orthorhombic CaZr₃OC₃ [Pnma] by ML-r2SCAN -> predicted band gap 0.00 eV
Sc4Cd3Si5 [P-6m2], (10-13) surface by ML-r2SCAN -> surface energy 0.99 J/m²
Ta₂C/c-BN (110) by ML-r2SCAN with HSE06 band edges (remark: this method failed a lab check) -> electron barrier 3.09 eV
tetragonal WFe₇N [I4̄m2] by ML-r2SCAN -> shear modulus 88 GPa
ZrO₂ (001) (P4₂/nmc)/GeSe (100) (Pnma) interface by ML-r2SCAN+rVV10 with HSE06 band edges -> valence offset (film less substrate) -3.81 eV
Cs2HfTe3O12 [R-3m], (10-11) surface by ML-r2SCAN -> ionization potential 4.65 eV
monoclinic K₄Cu₂Te₂S [C2/m] by ML-r2SCAN (remark: without LO-TO splitting) -> highest zone-center phonon frequency 314 cm⁻¹
β-Al₀.₅In₀.₂₅Ga₁.₂₅O₃/β-Ga₀.₅Al₁.₅O₃ heterojunction on β-Al₀.₂₅Ga₁.₇₅O₃(2̄01) by an ML model of a dielectric-dependent hybrid+SOC (remark: this method failed a lab check) -> hole barrier from the first layer into the second 0.55 eV
monoclinic La₃InS₆ [C2/c] by ML-r2SCAN+rVV10 -> shear modulus 26.4 GPa
Sr3Ta2Si4 [C2/m] by ML-r2SCAN -> bulk modulus 63 GPa
Zn₀.₆₈₇₅Mg₀.₃₁₂₅O/In₀.₀₆₂₅Al₀.₆₈₇₅Ga₀.₂₅N heterojunction on GaN(0001) by ML-HSE06+SOC (remark: this method failed a lab check) -> electron barrier from the first layer into the second 0.55 eV
tetragonal Ni₂PdZn₃ [P4/mmm] by ML-PBEsol+SOC -> resistivity at 300 K 5.2 μΩ cm